Approximate values: calculated results with some random noise added.

As for S migration by the interstitial mechanism in HfO2 (P21/c, monoclinic, charge +2), the ΔEm for migration in the (1 0 0) plane with approximate DFT-HSE06 comes out at 2.48 eV.
The approximate r2SCAN+rVV10 energy per unit area to separate the interface into unrelaxed slabs for monolayer PdSe2 on In(101) is about 0.88 J/m^2.
Checked the approximate r2SCAN+rVV10 with HSE06 band edges EF − Ev at the interface for the TiSe₂/1L arsenene contact (remark: this method failed a lab check: a barrier's change between two contacts, against spectra) and got 0.2 eV.
The approximate DFT-HSE06 value of the association energy (positive means attraction) for Fermi level at the host's own trapped hole's level for F on O's site next to Mg on In's site in bixbyite In2O3 (Ia-3) (remark: the host may rearrange around Mg_In(+1)) is 0.49 eV.
The conduction band offset Ec(BaTiO₃) − Ec(Ba₂SnO₄) obtained with approximate r2SCAN+rVV10 with HSE06 band edges for a film of rhombohedral BaTiO₃(112̄0) on tetragonal Ba₂SnO₄(001) is -1.78 eV.
Within the approximate DFT-r2SCAN approximation, the segregation energy from bulk Si₀.₅Ge₀.₅ for interstitial F at the Si₀.₅Ge₀.₅/Si(001) interface (1.69×10¹⁴ atoms/cm²) (remark: the alloy is an ordered stand-in) takes the value 0.03 eV.
For substitutional Ga on Si site 1 (1 Ge and 3 Si neighbors) in layer 2 of the a-Ti₀.₃₃(Si,Ge)0.67/Si₀.₅Ge₀.₅ interface (sample 4), the approximate HSE06 + SOC electron barrier height shift is 0.2 eV.
For ZrSe2 on WTe2 (remark: unreliable, as it has next to no gap; this method failed a lab check: barrier for holes), we find the approximate r2SCAN+rVV10 with HSE06 band edges valence band offset Ev(WTe₂) − Ev(ZrSe₂) to be 1.19 eV.
The approximate r2SCAN+rVV10 with HSE06 band edges result for the valence band offset Ev(GeSb₂Te₄) − Ev(Al₅C₃N) of R-3m GeSb2Te4(0001) on P63/mmc Al5C3N(0001) is about 0.60 eV.
Evaluating the conduction band offset Ec(GaAs₀.₅P₀.₅) − Ec(AlP) for AlP/GaAs₁₋ₓPₓ (x = 0.5), (001) orientation, at the in-plane lattice constant of Al₀.₁₂₅Ga₀.₈₇₅P with approximate HSE06 + SOC gives 0.47 eV.
What does approximate r2SCAN+rVV10 give for the work of separation per unit area of P-3m1 BaMg2P2(0001) on F-43m CdSe(111)A? about 1.39 J/m^2.
The predicted segregation energy E_seg from the bulk for sample 26 of silicon contacted by amorphous Ti₀.₅₀Si₀.₅₀ with the Si atom at site 2 of plane 2 (adjacent to 1 Ti and 4 Si) replaced by As, using approximate r2SCAN (VASP, unrelaxed, k points: 4), is -0.36 eV.
According to approximate DFT-r2SCAN, the Em (3D, upper bound) for migration of the S interstitial in fluorite-type calcium fluoride (q=-2) (remark: r2SCAN's barrier changed by -0.87 eV from the smaller supercell to the larger, so it may not be converged in the cell's size; In r2SCAN a form with the displaced host atom further from the guest, or the host further rearranged, lies up to 0.8 eV below the lowest compact form; The lowest form's or the saddle's largest moves, in the smaller cell and then in HSE06, add up to over 0.8 Å, so HSE06's value is less sure) equals 0.1 eV.
Estimated (0/−) defect level below the bottom of the conduction band for Ga on Sb's site next to a vacancy of Sb in zinc-blende GaSb (F-43m) (remark: Ga_Sb–v_Sb(0) may not be converged; Ga_Sb–v_Sb can rearrange into a lower defect) (approximate DFT-HSE06): about 0.85 eV.
Property: association energy (positive means attraction) for N_{O}[−] + Si_{Hf}[−] -> (N_{O}–Si_{Hf})[2−]; system: the Si-N pair (Si_{Hf}–N_{O}) in hafnon (hafnium silicate); approximate DFT-HSE06 value: about 0.8 eV.
Estimated valence band offset Ev(Ge) − Ev(ScAl₃N₄) for Fd-3m Ge(110) on Cm ScAl3N4(010) [wurtzite (11-20)] (approximate r2SCAN+rVV10 with HSE06 band edges): about 2.9 eV.
If you need the (3+/2+) defect level above the top of the valence band for the N-Hf pair (N_{O}–Hf_{In}) in bixbyite indium oxide (remark: Hf_In–N_O(+3) has rearranged away from the named sites), approximate DFT-HSE06 gives about 0.74 eV.
For a system consisting of P in Ru at 600 K, the approximate DFT-r2SCAN GB segregation energy at the energetically preferred site is -1.7 eV.
